# Neural-network predictions for known or invented materials (not simulated directly)

Formula  Method  Remark  Static dielectric constant
amorphous Ga57Al28Nb15 oxide  ML-r²SCAN  a learned potential made the glass  12
germanium-tellurium-selenium-sulfur glass (13 at.% Ge, 20 at.% Te, 58 at.% Se and 9 at.% S)  ML-r²SCAN  a learned potential made the glass  12